Zr$_{16}$Zn$_{3}$Fe$_{9}$W$_{4}$ (I4mm, #107) by ML-r²SCAN => bulk modulus 125 GPa
Y$_{3}$Nb$_{2}$Ge$_{3}$ (P6$_{3}$/mcm, #193), (10$\bar{1}$2)-oriented surface by ML-r²SCAN => surface energy 1.53 J/m2
BiMgCr2O6 (C2/c) by ML-r²SCAN => bulk modulus 126 GPa
Cu$_{2}$Ni$_{5}$O$_{8}$ (P4/mnc, #128), neutral vacancy on the oxygen sublattice, O-rich by ML-r2SCAN+U => defect formation energy 2.27 eV
CsNd3Te4 (P63/mmc) by ML-r2SCAN+rVV10 => bulk modulus 40.6 GPa
CsPuTeO$_{6}$ (Imma, #74) by ML-r²SCAN => electronic permittivity 4.68
La$_{2}$Cu$_{2}$O$_{5}$ (Pmmn, #59) by ML-r2SCAN+U => bulk modulus 127 GPa
Al$_{15}$C$_{8}$SbS$_{8}$ (C2, #5) by ML-r²SCAN (remark: without LO-TO splitting) => top optical phonon 764 cm-1
LaYSnO$_{5}$ (P1, #1), fluorine-on-oxygen substitution by an ML model of the study of a defect (r2SCAN, against HSE06's band edges) (remark: further charges may be stable) => defect's formation energy in mid-gap, under the growth that favours it -0.04 eV
Ba$_{2}$ZnAs$_{2}$ (Ibam, #72), (110)-oriented surface, from the bulk band edges by ML-HSE06 => ionization energy 2.41 eV
tin(II) sulfide (Pnma, #62), vanadium-on-tin substitution by ML-HSE06 (remark: further charges may be stable) => transition level above valence band (+1/0) 0.15 eV
O-terminated diamond(111) covered by CuAl$_{2}$ by ML-r2SCAN with HSE06 band edges (remark: this method failed a lab check) => electron barrier 3.14 eV
Mg2Be2SnS6 (Pm) by ML-r²SCAN => energy of formation -1.12 eV/atom
Tl3FeHBr10 (Cm) by ML-r2SCAN+U+rVV10 and HSE06 => static permittivity 11.7
MgHgZn$_{2}$Te$_{4}$ (I$\bar{4}$2m, #121) by ML-TASK => estimated band gap 2.15 eV
ZnO(10$\bar{1}$0) covered by PdSn$_{4}$ by ML-r²SCAN => interface energy 0.83 J/m²
RbYF$_{4}$ (Cmcm, #63), vacancy on the fluorine sublattice by ML-HSE06 (remark: further charges may be stable) => transition level above valence band (0/-1) 8.17 eV
HoFeRe$_{2}$S$_{5}$O$_{13}$ (Pnma, #62) by ML-r2SCAN+U and HSE06 => electronic permittivity 3.90
Al2SiB2 (P3m1), neutral Si vacancy, Si-rich by ML-r²SCAN => defect formation energy 0.92 eV
NbSi$_{2}$(10$\bar{1}$0)/Ba$_{2}$HfS$_{4}$(001) by ML-r2SCAN+rVV10 with HSE06 band edges (remark: this method failed a lab check) => electron barrier -0.57 eV
calcium fluoride (P4$_{2}$/mnm, #136), sulfur-on-fluorine substitution, in the growth that favours it most by ML-r2SCAN with HSE06 band edges (remark: further charges may be stable) => formation energy with Fermi level in mid gap 2.75 eV
bismuth-II, Ni at infinite dilution by ML-r2SCAN+rVV10 => heat of solution from its element 1.30 eV
PdSi(101) on a TiN(100) substrate, fit 2 by ML-r2SCAN+rVV10 (remark: this method failed a lab check) => work of separation 1.60 J/m²
LaGd$_{2}$PW$_{2}$Cl$_{2}$O$_{12}$ (P2$_{1}$, #4) by ML-r²SCAN => mean electron mass 11.4 m_e
Ba$_{2}$SrV$_{3}$B$_{3}$O$_{15}$ (P$\bar{1}$, #2), paired V-on-B and B-on-V antisites, charge: 0 by ML-r²SCAN => energy to exchange two nearby atoms 2.26 eV
Mg35Se (P-6m2) by ML-HSE06 => estimated band gap 0.00 eV
BaO (P63/mmc), N on O's site by ML-DD-RSH-CAM (remark: further charges may be stable) => transition level above valence band (0/-1) 3.22 eV
CsK$_{2}$Yb(PO$_{4}$)$_{2}$ (P$\bar{3}$m1, #164) by ML-r²SCAN => static permittivity 8.7
SrY$_{4}$Ti$_{4}$O$_{15}$ (P$\bar{3}$c1, #165) by ML-GGA-PBEsol => electronic permittivity 6.10
TiV$_{3}$Si$_{2}$Se$_{6}$S$_{3}$ (R$\bar{3}$, #148), (10$\bar{1}$0)-oriented surface by ML-r2SCAN+U => ionization energy 5.40 eV
Sr$_{6}$In$_{2}$N (Fm$\bar{3}$m, #225), (111)-oriented surface by ML-r²SCAN => adsorption energy of CO by r2SCAN -1.35 eV
LiSmSe2 (I4_1/amd), Mg on the Sm site by ML-DD-RSH-CAM (remark: further charges may be stable; 4f levels left out) => transition level above valence band (0/-1) 0.30 eV